Within ML-r2SCAN meta-GGA, InCrTi6 (P4/mmm) is found to have an average acoustic velocity of 3.3 km s⁻¹. Within ML-r2SCAN+U, Sc4Ti3O10B (#2) is found to have a maximum longitudinal phonon frequency at the Gamma point of 1101 1/cm. Within ML-r2SCAN meta-GGA, Ti3Ni2Fe3 intermetallic (#189) is found to have a bare Drude plasma energy of 3.5 eV. Within ML-r2SCAN meta-GGA, the copper beryllium gallium selenide CuBeGaSe3 (#8) is found to have a largest longitudinal piezoelectric stress constant of 0.2 C m⁻². C3H10I10O (#129) was studied in ML-r2SCAN + SOC, where its conduction-band spin-splitting coefficient α equals 0.000 eV Å. Within ML-r2SCAN+U shifted to the HSE06 gap, the thallium niobium oxide Tl3NbO4 (#5) is found to have a threshold energy for direct absorption of 1 per micrometer of 3.7 eV. In2MgSe3S (#1) (at 300 K) was studied in ML-r2SCAN+rVV10, where its c-axis lattice thermal conductivity equals 5 W/mK. CuCl(110) (F-43m) on AlInN2(010) (Pmc21) [wurtzite (10-10)] was studied in ML-r2SCAN+rVV10 with HSE06 band edges, where its barrier height for electrons going from the substrate to the film equals 0.7 eV. UNbIn2W6 intermetallic (#10) was studied in ML-r2SCAN meta-GGA, where its Fermi-surface rms average of v_F equals 3.1 ×10⁵ m/s. MnLa2O2Se2 (#115) was studied in ML-r2SCAN shifted to the HSE06 gap, where its threshold energy for direct absorption of 10 per micrometer equals 3.7 eV. Within ML-r2SCAN meta-GGA, Sr4GaSnPt4 intermetallic (#71) is found to have a ρλ along the most favorable axis of 15 ×10⁻¹⁶ Ω m². Within ML-r2SCAN+rVV10, Se(10-10) (P3121) deposited on AgIn5Se8(001) (P-42m) is found to have a minimum distance across the interface d_min of 2.8 Å. Within ML-r2SCAN meta-GGA, ScPd6Ca (P4/mmm) is found to have an elastic tensor component C66 of 64 GPa. Cu4Nb4Ru intermetallic (#69) was studied in ML-r2SCAN meta-GGA, where its Im ε_inter at ħω = 1 eV equals 49. the manganese strontium gallium oxide MnSr3GaO6 (#15) was studied in ML-r2SCAN meta-GGA, where its gap to the next-higher conduction band equals 0.1 eV. Within ML-r2SCAN+rVV10, CuLaBaSeS2 (#63) is found to have a VB1–VB2 splitting of 0.00 eV.